Output of a DFT surrogate for known or invented materials (not calculations):

ML-HSE06 with spin–orbit coupling predicts that the interface of InGaAs (31.25% In) with Cd$_{0.3125}$Mg$_{0.6875}$S$_{0.875}$Te$_{0.125}$ on a (110) InP substrate (remark: this method failed a lab check) has a conduction band offset ΔE$_c$ (positive if lower in In$_{0.3125}$Ga$_{0.6875}$As) of 0.69 eV.

ML-r2SCAN+rVV10, without spin-orbit coupling, averaged at 300 K, over all directions predicts that wurtzite lithium chloride has an average hole effective mass of 2.68 m0.

ML-DFT-r2SCAN gives paired V-on-Li and Li-on-V antisites in Li$_2$V$_4$O$_{11}$ in C2 (charge: 0) an E$_f$ (close antisite pair) of 2.12 eV.

ML-DFT-r2SCAN predicts that the (100) surface of Al4O5 in P21/c has a surface energy per unit area of 0.84 J m⁻².

ML-r2SCAN+rVV10 with HSE06 band edges predicts that Al(001)/Sn-terminated CaSnO$_3$(010) (orthorhombic perovskite structure) has a Schottky barrier to the conduction band of 0.53 eV.

ML-HSE06 with spin–orbit coupling predicts that the interface of SiGe (25% Ge) with GeSn (9.375% Sn) on a (001) Si$_{0.5}$Ge$_{0.5}$ substrate (remark: this method failed a lab check) has a valence band offset ΔE$_v$ (positive if lower in Ge$_{0.90625}$Sn$_{0.09375}$) of -0.88 eV.

ML-DFT-r2SCAN gives C15H8Cl4N2O in P-1 an isotopically pure average lattice thermal conductivity at room temperature (r2SCAN, BTE) of 1.50 W m-1 K-1.

ML-r2SCAN with HSE06 band edges predicts that a film of ErAs on Si(110), with Sn segregated at the interface (remark: this method failed a lab check; 4f levels left out) has a Schottky barrier to the conduction band of 0.51 eV.